Neural-network predictions (not simulated directly).

[ML-r²SCAN] Ta2CdHg3O9 in P-3m1, #164: εs = 86
[ML-r²SCAN] TaMg2LaN4 in P3121, #152: εs = 16
[ML-r²SCAN] BaHgO2 in I4/mcm: εs = 12
[ML-HSE] Be2GeSiN4 in C2221, #20: εs = 9
[ML-r2SCAN+U and HSE06] Mn2SiWO8 in P21/c: εs = 18
[ML-r2SCAN and r2SCAN+rVV10] CeOTe in R-3m, #166: εs = 27
[ML-r²SCAN] Cu5K3Te4 in P-3m1, #164: εs = 10
[ML-r²SCAN] calcium gallate in Ama2, #40: εs = 10
[ML-r2SCAN+U and HSE06] strontium iron tungstate in P21/c, #14: εs = 23
[ML-r2SCAN and HSE06] SrH2 in Pnma: εs = 10
[ML-r2SCAN and r2SCAN+rVV10] C10F24HgCl2N4S2 in P-1: εs = 3.7
[ML-r²SCAN] Y3Ge5ON9 in Pbcm, #57: εs = 17
[ML-r2SCAN+U, with HSE06's ε∞] Fe5Cr4GeO18 in P-1, #2: εs = 24
[ML-r²SCAN] zirconium(IV) nitride in R-3m, #166: εs = 70
[ML-r2SCAN and r2SCAN+rVV10] PtRbCsCl6 in Pmm2, #25: εs = 5.0
[ML-r²SCAN] La2Tc3O9 in P-3c1: εs = 28
[ML-r²SCAN] InMgCuTe3 in C2221, #20: εs = 11
[ML-r2SCAN+U and HSE06] CuCd2TeO6 in P21/c, #14: εs = 15
[ML-HSEsol] ZnMgTe2 in P63mc, #186: εs = 8
[ML-r2SCAN+U and HSE06] YVO5P in Pnma, #62: εs = 10
[ML-r2SCAN and HSE06] Cr3AlMg2O8 in R-3m, #166: εs = 8
[ML-HSEsol] Bi7TiSb24S48 in Cm: εs = 51
[ML-r2SCAN+U and HSE06] MoFr2F6 in I4/mmm, #139: εs = 6.2
[ML-r²SCAN] Mg3Fr4H10 in C2, #5: εs = 9
[ML-r2SCAN and HSE06] RuCa3NaO6 in R-3c, #167: εs = 15
[ML-r2SCAN and HSE06] ZrSrSeO6 in P312, #149: εs = 13
[ML-r2SCAN+U and HSE06] MnRb3K3O4 in Immm, #71: εs = 10
[ML-r²SCAN] BeCu2SiS4 in I-4, #82: εs = 8
[ML-r²SCAN] Li5AsO5 in C2/m, #12: εs = 13
[ML-r²SCAN] Ga4CaBaSiGeO12 in P-1, #2: εs = 10
[ML-r2SCAN and r2SCAN+rVV10] Na4Sr7Nb2Ge2O18 in P1: εs = 15
[ML-r²SCAN] P4O7Se in P-1, #2: εs = 5.0